| Crystal | Space group | Case | Functional | Remark | Result |
|---|---|---|---|---|---|
| PdGeO4 | C2/m | Ho on the Pd site | ML-r²SCAN+rVV10 with HSE06 band edges | further charges may be stable; 4f levels left out | acceptor ionization energy (0/−1) 1.27 eV |
| BaxCa1−xHfO3 (x = 0.5)/BaxSr1−xTiO3 (x = 0.5) heterojunction, (001) orientation, at the in-plane lattice constant of SrTiO3 | - | - | an ML model of a dielectric-dependent hybrid with spin–orbit coupling | this method failed a lab check | CBO (Ba0.5Sr0.5TiO3 relative to Ba0.5Ca0.5HfO3) -1.98 eV |
| VSnSbO7 | Pnma | - | ML-DFT-r2SCAN | - | average electron effective mass 1.98 m_0 |
| amorphous As15Si6Se71S8 | - | - | an ML model of a learned potential | - | mass density 3.80 g cm⁻³ |
| NaCa3Zr4Zn8 | R-3m | neutral Zn vacancy, Zn-rich | ML-DFT-r2SCAN | - | defect formation energy 1.26 eV |
| Zn0.25Cd0.75Se/Al0.5625Ga0.4375As0.4375Sb0.5625 on InP(001) | - | - | ML-HSE06 with spin–orbit coupling | this method failed a lab check | VBO (Zn0.25Cd0.75Se relative to Al0.5625Ga0.4375As0.4375Sb0.5625) -1.08 eV |
| Cs2YNpS4 | P2/m | - | ML-r²SCAN+rVV10 | - | hole effective mass mh* 1.12 m_0 |
| Zn0.75Cd0.25S0.8125Se0.1875/In0.25Al0.75As0.75P0.25 heterojunction, (001) orientation, at the in-plane lattice constant of AlAs0.6875P0.3125 | - | - | ML-HSE06 with spin–orbit coupling | this method failed a lab check | CBO (In0.25Al0.75As0.75P0.25 relative to Zn0.75Cd0.25S0.8125Se0.1875) 0.22 eV |
| CaIn2O2 | P63/mmc | - | ML-DFT-HSE06 | - | electronic contribution to the dielectric constant 6.76 |
| glassy 86.5SiO2–8.1B2O3–5.4SrO (mol%) | - | - | ML-r²SCAN with HSE06's shift | a learned potential made the glass; this method failed a lab check | predicted optical gap E_opt from Tauc extrapolation 7.48 eV |
| LaCeO2 | R-3m | Ce_O + O_Ce antisite pair, charge: 0 | ML-DFT-r2SCAN | - | formation energy of a close antisite pair 7.38 eV |
| Ti4Te3S | Pnnm | (010) surface | ML-DFT-r2SCAN | - | electron work function 4.13 eV |
| Gd3B6Ru2Rh4 | P63/mmc | (0001)-oriented surface | ML-DFT-r2SCAN | - | surface energy σ 2.02 J/m^2 |
| tantalum nitride (100) (Fm-3m)/copper tantalum selenide (100) (P-43m) | - | - | ML-r²SCAN+rVV10 | this method failed a lab check | work of separation per unit area 1.08 J/m^2 |
| Na2CdSnSe3S | Cm | - | ML-DFT-r2SCAN | - | ε_elec from r2SCAN 5.08 |
| InxAl1−xP (x = 0.75)/In0.375Al0.5625Ga0.0625As0.75P0.25 heterojunction, (001) orientation, at the in-plane lattice constant of InP | - | - | ML-HSE06 with spin–orbit coupling | this method failed a lab check | VBO (In0.75Al0.25P relative to In0.375Al0.5625Ga0.0625As0.75P0.25) -0.20 eV |